# Neural-network predictions for known or invented materials (not calculations)

compound  symmetry  system  theory  remark  result
a-HfO2-Y2O3-ZrO2 (molar ratio 78.9:11.1:10)  -  -  ML-r2SCAN meta-GGA  a learned potential made the glass  low-frequency dielectric constant 19.8
Zr9CoPd9Sn8Bi(10-10) surface  #157  -  ML-r2SCAN meta-GGA  -  E_vac − E_F 4.10 eV
Cs2RbUSe4(100) surface  #10  -  ML-r2SCAN+rVV10  -  ionization potential (IP) 2.86 eV
PdTa in contact with a-Al2O3, with 2 interfacial O atoms per nm²  -  -  ML-r2SCAN meta-GGA  a learned potential made the glass  unrelaxed W_ad 2.32 J/m²
Ta6Cr5Al  #71  -  ML-r2SCAN meta-GGA  -  electrical resistivity at 300 K 41.0 micro-ohm cm
Sc4MnSe4S3  #2  300 K  ML-r2SCAN+rVV10  -  k_L (no isotope scattering) 2.51 W m-1 K-1
Ba5Tc2O10  Cc  -  ML-r2SCAN+U  -  effective mass of electrons 11.9 mₑ
Au17GaB18S36  P-6m2  -  ML-B3LYP  -  formation enthalpy -0.35 eV atom⁻¹
MnB2O3F2  #24  -  ML-r2SCAN meta-GGA  without LO-TO splitting  top zone-centre optical mode 1248 cm^-1
In3FeCo2F18  R-3  -  ML-r2SCAN+U  without LO-TO splitting  top zone-centre optical mode 637 cm^-1
Ni3Si contact to BeTe(110)  -  -  ML-r2SCAN meta-GGA  -  interface energy per unit area 1.51 J/m²
Ag2MgGeSeS3  #7  Vac_S⁰, S-rich  ML-r2SCAN+rVV10  -  formation energy E_f 2.15 eV